## CrCo2Ni6 [Fmmm, No. 69], pair of Ni_Co and Co_Ni antisite defects, charge: 0
ML-r²SCAN results
E_f (close antisite pair): -0.1 eV

## La2SnO5 [P-6m2]
ML-HSE06 results
heat of formation: -2.8 eV per atom

## HfOSe [P4/nmm, No. 129]
ML-r²SCAN results
electronic dielectric permittivity εel (r2SCAN meta-GGA): 9

## TaNb3Pt4In3Ga [P-42m], at 300 K
ML-r2SCAN+rVV10 results
kL (no isotope scattering): 13 W/m·K

## Co13P3 [Pm-3m, No. 221], (100) slab
ML-RPBE results
DFT-RPBE CO adsorption energy: -1.7 eV

## HfMo2O8 [R-3, No. 148], Hf interstitial (Hf_i), at the allowed chemical potentials that minimize its formation energy
ML-r2SCAN with HSE06 band edges results
remark: further charges may be stable
defect formation energy at mid-gap: 0.5 eV

## melt-quenched amorphous 40.8La2O3–45.1ZrO2–14.1HfO2 (mol%)
ML-r²SCAN results
remark: a learned potential made the glass
static k value: 25

## NiAl(110)/ZrSiO4(101) (zircon structure)
ML-r2SCAN+rVV10 results
remark: this method failed a lab check
ideal work of separation (W_sep): 1.3 J/m²

## CuCoO2 [P63/mmc], (11-20) surface, from the bulk band edges
ML-HSE06 results
IP: 5.7 eV

## CoSb [P63/mmc, No. 194], (10-10) slab
ML-r2SCAN+rVV10 results
WF: 4.9 eV

## Ta4Nb2Se6O21 [P222, No. 16]
ML-r2SCAN+rVV10 results
remark: without LO-TO splitting
highest phonon wavenumber at q = 0 (without LO–TO splitting): 960 cm-1

## RaHfAs2 [R-3m, No. 166]
ML-HSE06 results
estimated bandgap energy: 0.0 eV